Properties predicted by machine learning for known or invented materials (not simulated directly):

Crystal & Symmetry & System & Theory & Remark & Result \\
\hline
(131) C$_{13}$H$_{15}$AlN$_{2}$ surface & P-1 & from the bulk band edges & ML-DFT-HSE06 & - & ionization potential 5.67 eV \\
amorphous Al43Zr33Ta24 oxide & - & - & ML-DFT-r2SCAN & a learned potential made the glass & static dielectric constant 15.9 \\
two-layer GeS$_{5}$ & - & - & ML-r²SCAN+rVV10 & this method failed a lab check & work of separation 0.246 J/m² \\
KZr$_{3}$Cr$_{2}$Cu$_{3}$O$_{10}$ & Pc & - & ML-r²SCAN+U and HSE06 & - & electronic permittivity 4.84 \\
CdHg2Ge3N2P4 & I-42d & - & ML-DFT-r2SCAN & - & shear modulus 45.8 GPa \\
Ag(001) on La2SiO5(−101) (X1 oxyorthosilicate structure) & - & - & ML-r²SCAN+rVV10 with HSE06 band edges & - & electron barrier 2.81 eV \\
calcium silicon oxide glass (Si/(Ca+Si) = 0.42) & - & - & ML-r²SCAN with HSE06's shift & a learned potential made the glass; this method failed a lab check & predicted Tauc gap 6.00 eV \\
BaAs$_{2}$Te$_{2}$S$_{6}$ & P-1 & - & ML-r²SCAN+rVV10 & - & hole mass 0.87 m_e \\
CaSnO3 & Pnma & interstitial B & an ML model of the study of a defect (r²SCAN, against HSE06's band edges) & further charges may be stable & defect's formation energy in mid-gap, under the growth that favours it 0.49 eV \\
NaPt2S3 & P63mc & - & ML-DFT-HSE06 & - & predicted band gap 2.01 eV \\
junction between Al$_{0.5625}$Ga$_{0.4375}$As$_{0.5}$Sb$_{0.5}$ and In$_{0.1875}$Ga$_{0.8125}$As$_{0.75}$P$_{0.25}$, coherently strained to (110)-oriented GaAs & - & - & ML-HSE06+SOC & this method failed a lab check & hole barrier from the first layer into the second 0.48 eV \\
BiYSe3 & P21/m & Bi on Se's site & ML-DD-RSH-CAM & further charges may be stable & transition level above valence band (0/-1) 0.77 eV \\
amorphous SiO$_{2}$/HfO$_{2}$ stack with an oxide layer whose cations are 50% polonium and 50% yttrium at a combined areal density of 3.6×10¹⁴ cm⁻² & - & - & ML-DFT-r2SCAN & a learned potential made the glass; this method failed a lab check; the HfO2 is largely crystalline & threshold shift -0.736 V \\
film of β-W(110) on lanthanum lutetium oxide (001) & - & - & ML-r²SCAN+rVV10 with HSE06 band edges & this method failed a lab check & electron barrier 2.65 eV \\
SrGeSeO6 & P312 & at 300 K & ML-DFT-r2SCAN & - & isotopically pure lattice thermal conductivity 11.0 W/(m K) \\
Ca$_{3}$RuO$_{6}$ & R-3 & - & ML-DFT-r2SCAN & without LO-TO splitting & highest zone-center phonon frequency 706 cm⁻¹ \\
(10-1) Ti$_{2}$MnPtSi$_{2}$ surface & P2$_{1}$/m & - & ML-r²SCAN+rVV10 & - & surface energy 2.46 J/m² \\
Y$_{5}$Si$_{3}$ on an aluminum arsenide (001) substrate & - & - & ML-r²SCAN with HSE06 band edges & this method failed a lab check & electron barrier 0.45 eV \\
Sr(PF$_{6}$)Cl & R3m & - & ML-r²SCANh & - & static dielectric constant 5.44 \\
HgSeS2 & P-421m & - & ML-r²SCAN and r²SCAN+rVV10 & - & static dielectric constant 16.3 \\
calcium zirconate (001) with a lithium(110) overlayer & - & - & ML-r²SCAN+rVV10 & this method failed a lab check & work of separation 1.18 J/m² \\
Fm-3m ThN(111) on R-3m KDyS2(0001) & - & - & ML-r²SCAN+rVV10 with HSE06 band edges & this method failed a lab check; 4f levels left out & electron barrier 2.80 eV \\
Bi2O3 & Ia-3 & Zn on Bi's site & an ML model of the study of a defect (r²SCAN, against HSE06's band edges, with one trapped carrier's self-interaction removed) & further charges may be stable & defect's formation energy in mid-gap, under the growth that favours it 1.04 eV \\
Ta3Nb2Ru & Imma & - & ML-DFT-r2SCAN & - & bulk modulus 217 GPa \\